(101)-oriented tetragonal ZrP2S6 surface [P4_2/m] by an ML model of the study of adsorption in HSE06 (starting from r2SCAN+rVV10's structures) => energy of sulfur adsorption with the Heyd–Scuseria–Ernzerhof (HSE06) functional 0.74 eV